Formula	Symmetry	Theory	Cohesive energy [eV/atom]
orthorhombic Co3Li3Ge2	Fddd	ML-DFT-r2SCAN	3.48
orthorhombic In3Pt2Ce	Imm2	ML-DFT-r2SCAN	4.56
Ag18AuHg3Sn6	P63/m	ML-DFT-r2SCAN	2.70
rhombohedral Zn4MgCa2Ba	R-3m	ML-DFT-r2SCAN	1.90
orthorhombic PbRb4S3	Pbca	ML-DFT-r2SCAN	2.93
orthorhombic Ga9Cu3Pt2	Immm	ML-DFT-r2SCAN	3.73
monoclinic AgCuMg2As2	Pm	ML-r2SCAN+rVV10	3.22
monoclinic Ti6BaO12	C2/m	ML-DFT-r2SCAN	6.77
orthorhombic MgBa2SbAs	Cmc21	ML-r2SCAN+rVV10	3.63
orthorhombic RhAg3SCl4	Cmcm	ML-DFT-r2SCAN	3.07
tetragonal RhCuTaHf6	I4/mmm	ML-DFT-r2SCAN	6.41
NbCuGe	P-6m2	ML-DFT-r2SCAN	4.96